Machine-learning estimates, not calculations

- HfSiO4 (I41/amd), single Sr atom replacing Si and the La_Hf substitutional defect on neighbouring sites: estimated HSE06 charge-conserving binding energy for La_Hf(-1) + Sr_Si(-2) → La_Hf–Sr_Si(-3) -0.48 eV
- monoclinic HfO2 (P21/c), Lu_Hf-O_i pair: surrogate HSE06 energy lowering upon pairing, Lu_Hf(-1) + O_i(0) → Lu_Hf–O_i(-1) 0.3 eV
- rutile GeO2, C atom occupying an O site next to Ga substituting for Ge: ML-estimated HSE06 association energy for C_O(-2) + Ga_Ge(-1) → C_O–Ga_Ge(-3) -1.08 eV
- beta-Ga2O3, one W atom in place of a host Ga atom with Na substituting for Ga as its nearest neighbour: ML-estimated HSE06 binding energy (positive if they attract) (Na_Ga(-2) + W_Ga(+1) → Na_Ga–W_Ga(-1)) 0.99 eV
- B4 ZnO, one Sc atom in place of a host Zn atom and the Ge-on-Zn substitution on neighbouring sites: ML-estimated HSE06 charge-neutral pair binding energy 0.14 eV
- zincblende gallium arsenide, Te-for-As substitution complexed with vanadium at an interstitial site: ML-predicted HSE06 complex binding energy (> 0 is attractive) for Fermi level at the valence band maximum -0.64 eV
- rhombohedral perovskite LaAlO3, substitutional Cd on the La site adjacent to N substituting for O: surrogate HSE06 charge-conserving binding energy for Cd_La(-1) + N_O(-1) → Cd_La–N_O(-2) 0.03 eV
- HfZrO4 (Pc), La atom occupying a Zr site next to P on the Hf site, an ordered alloy: ML-estimated HSE06 binding energy (positive if they attract) (La_Zr(-1) + P_Hf(+1) → La_Zr–P_Hf(0)) 0.78 eV
- silicon, Pd on Si's site next to interstitial O: surrogate HSE06 binding energy of the complex formed via Pd_Si(0) + O_i(0) → Pd_Si–O_i(0) 0.57 eV
- bulk 2H-MoS2, nearest-neighbour configuration of one La atom in place of a host Mo atom and one Cu atom in an interstitial position: ML-estimated HSE06 energy gain upon La_Mo(-1) + Cu_i(+1) → La_Mo–Cu_i(0) 0.6 eV
- germanium, Zn on Ge's site next to interstitial O: ML-predicted HSE06 complex binding energy with E_F at mid-gap 0.03 eV
- bixbyite In2O3 (Ia-3), Al substituting for In with substitutional Mo on the In site as its nearest neighbour: ML-HSE06 fixed-charge binding energy (q = +2) 0.13 eV
- θ-Al2O3, chlorine interstitial beside sodium at an aluminum site: estimated HSE06 fixed-charge binding energy for Na_Al(0) + Cl_i(+1) → Na_Al–Cl_i(+1) 1.52 eV
- zinc-blende ZnTe, Ca replacing a Zn atom paired with Na in place of one Zn atom: ML-predicted HSE06 binding energy at E_F = mid-gap -0.03 eV
- zinc-blende AlAs (F-43m), Cu at an interstitial site adjacent to Li at a site normally held by Al: ML-estimated HSE06 binding energy (positive if they attract) (Li_Al(-2) + Cu_i(+1) → Li_Al–Cu_i(-1)) 1.21 eV
- 2H-WSe2 (P63/mmc), Se atom occupying a W site paired with a V_Se vacancy: ML-HSE06 binding energy (positive if they attract) (Se_W(0) + v_Se(0) → Se_W–v_Se(0)) 0.61 eV
- zinc-blende ZnS, nearest-neighbor pair of interstitial Be and Na in place of one Zn atom: surrogate HSE06 fixed-charge binding energy (q = +1) 1.38 eV
- 4H-SiC (P63mc), W on the C sublattice and one F atom in an interstitial position side by side: ML-estimated HSE06 fixed-charge binding energy for W_C(+2) + F_i(-1) → W_C–F_i(+1) 1.71 eV
- cubic diamond (C), Si substituting for C and one Cr atom in an interstitial position side by side: estimated HSE06 binding energy (positive if they attract) (between neutral defects) 0.79 eV
- zinc-blende GaP (F-43m), Zn substituting for Ga next to substitutional Ni on the Ga site: estimated HSE06 binding energy of the neutral pair 0.21 eV
- hexagonal GaN, single F atom replacing N as a nearest neighbour of Sn on the Ga sublattice: estimated HSE06 binding energy for all-neutral constituents 1.11 eV
- zinc-blende GaSb (F-43m), complex of the Zr_Ga substitutional defect and the Ga-on-Sb substitution at nearest-neighbour separation: ML-estimated HSE06 binding energy of the neutral pair 1.26 eV
- β-Si3N4, O_N-Zr_Si complex: surrogate HSE06 binding energy, neutral complex from neutral partners 1.13 eV
- orthorhombic Si2N2O, Be on Si's site next to a vacancy of N: surrogate HSE06 binding energy (positive if they attract) (Be_Si(0) + v_N(+1) → Be_Si–v_N(+1)) 3.17 eV
- bixbyite Y2O3, complex of S at an O site and an extra, interstitial Li atom: estimated HSE06 charge-conserving binding energy for S_O(0) + Li_i(+1) → S_O–Li_i(+1) 0.17 eV
- fluorite CeO2, Ag_Ce-Sn_Ce complex: ML-estimated HSE06 pair binding energy (Ag_Ce(-2) + Sn_Ce(0) → Ag_Ce–Sn_Ce(-2)) 0.4 eV
- wurtzite AlN (P63mc), arsenic atom occupying a nitrogen site paired with a manganese interstitial: estimated HSE06 binding energy (positive if they attract) (As_N(+1) + Mn_i(+2) → As_N–Mn_i(+3)) 0.41 eV
- crystalline InGaZnO4, with Ga and Zn ordered in rows, complex of silicon replacing a gallium atom and a zinc vacancy: ML-predicted HSE06 charge-conserving binding energy for Si_Ga(+1) + v_Zn(+1) → Si_Ga–v_Zn(+2) -0.04 eV
- monoclinic ZrO2 (P21/c), S occupying one O site with interstitial F as its nearest neighbour: ML-predicted HSE06 energy lowering upon pairing, S_O(+2) + F_i(-1) → S_O–F_i(+1) 1.8 eV
- wurtzite BeO, single S atom replacing O in the first coordination shell of Nb on the Be sublattice: estimated HSE06 binding energy of the +2 complex 0.75 eV
- zinc-blende SiGe (F-43m), B_Ge substitution next to a Mg atom occupying a Si site, an ordered alloy: ML-HSE06 binding energy (positive if they attract) (B_Ge(-1) + Mg_Si(0) → B_Ge–Mg_Si(-1)) 0.37 eV
- CuAu-type InGaAs2, C on In's site next to W on Ga's site, an ordered alloy: ML-estimated HSE06 charge-neutral pair binding energy 0.04 eV